Task: estimate the ML-r2SCAN shifted to the HSE06 gap result for AgInO(SO₄) (No. 99).
Answer: direct absorption edge (α = 10 μm⁻¹) 6.13 eV

Q: What does ML-r2SCAN give for YGaWO6 (P-31c) (at 300 K)?
A: The specific-heat-weighted anharmonic phonon linewidth in percent of frequency is 2.65.